Estimated by a model fitted to DFT

ferroelectric orthorhombic HfO2, nearest-neighbor pair of In replacing a Hf atom and C in place of one O atom | ML-HSE06 | energy lowering upon pairing, C_O(-2) + In_Hf(-1) → C_O–In_Hf(-3) -0.15 eV
4H-SiC, Pt on C's site next to Si on C's site | ML-HSE06 | fixed-charge binding energy for Pt_C(0) + Si_C(0) → Pt_C–Si_C(0) 0.4 eV
Al2O3 (R-3c), Ge migration by the interstitial mechanism, corundum, charge +2 | surrogate r2SCAN | migration barrier 2.48 eV
Ga2O3 (C2/m), Ni migration by the interstitial mechanism, β-phase, charge 0 | ML-predicted r2SCAN | activation energy for migration 0.36 eV
quartz-type GeO2, one Be atom in place of a host Ge atom immediately neighbouring an interstitial Na atom | ML-predicted HSE06 | binding energy (positive if they attract) (between neutral defects) 4.58 eV
monoclinic ZrO2 (P21/c), nearest-neighbour pair of the Zn-on-Zr substitution and W substituting for Zr | estimated HSE06 (remark: shallow levels aren't counted) | ε(+2/+1) − E_V 0.79 eV
HfZrO4 (Pc), Mn_Hf substitutional defect directly beside the Ta-on-Hf substitution, an ordered alloy | surrogate HSE06 (remark: shallow levels aren't counted) | thermodynamic charge transition level (+1/0) from the valence band 1.76 eV